ML-r²SCAN+rVV10 with HSE06 band edges predicts that TiAl3(112) (I4/mmm)/MgF2(100) (P4_2/mnm), coincidence cell 2 (remark: this method failed a lab check) has an E_c − E_F at the interface of 2.5 eV.
ML-r²SCAN+rVV10 with HSE06 band edges gives Fm-3m TiC(100) on F-43m AlSb(111)B (remark: this method failed a lab check) an E_c − E_F at the interface of 1.3 eV.
ML-r²SCAN+rVV10 with HSE06 band edges gives YP(100) (Fm-3m)/RbLuO2(0001) (R-3m) (remark: this method failed a lab check) an E_c − E_F at the interface of 4.5 eV.
ML-r²SCAN+rVV10 with HSE06 band edges predicts that Fm-3m Rh(100) on Pnma Ca2Ge(001) (remark: this method failed a lab check) has an E_c − E_F at the interface of 0.6 eV.